* wolframite-structured MgWO4 (−111)–Pd (111) interface: ML-r2SCAN+rVV10 with HSE06 band edges n-type Schottky barrier 1.34 eV